# Output of a DFT surrogate for materials that may not exist (not calculations)

formula & space group & theory & predicted Eg [eV] \\
\hline
LaPd2Cu & I4/mmm, No. 139 & ML-r²SCAN & 0.00 \\